Estimated by a model fitted to DFT

Formula & Symmetry & Case & Method & Migration barrier [eV] \\
\hline
AlAs & F-43m & Sb migration by the interstitial mechanism, zinc-blende, charge +1 & ML-estimated DFT-HSE06 & 0.99 \\